| compound | theory | remark | static dielectric constant |
|---|---|---|---|
| amorphous titanium aluminum oxynitride (Ti0.87Al0.13O1.36N0.384) | ML-r2SCAN | a learned potential made the glass | 30.3 |
| amorphous Hf0.6Si0.29Al0.11O1.95 | ML-r2SCAN | a learned potential made the glass | 12.2 |
| amorphous Zr0.59Ge0.26Hf0.15Ox | ML-r2SCAN | a learned potential made the glass | 18.0 |
| amorphous AlYOx (Al:Y = 81:19) | ML-r2SCAN | a learned potential made the glass | 10.4 |
| amorphous Te0.62Se0.18Sb0.11Ge0.09 | ML-r2SCAN | a learned potential made the glass | 30.5 |
| amorphous Y0.35Nb0.27Zr0.2La0.18O1.87 | ML-r2SCAN | a learned potential made the glass | 22.4 |
| amorphous hafnium silicon yttrium oxynitride (Hf0.48Si0.43Y0.09O0.782N0.782) | ML-r2SCAN | a learned potential made the glass | 15.8 |
| amorphous Hf0.61Ti0.34Zr0.05Ox | ML-r2SCAN | a learned potential made the glass | 22.3 |
| amorphous Ba0.47Si0.36W0.17O1.7 | ML-r2SCAN | a learned potential made the glass | 10.4 |
| amorphous Zn34In11Te55 | ML-r2SCAN | a learned potential made the glass | 17.3 |
| amorphous Ge44Te39Se17 | ML-r2SCAN | a learned potential made the glass | 25.4 |
| amorphous Si72B28 oxynitride with 39% N | ML-r2SCAN | a learned potential made the glass | 5.02 |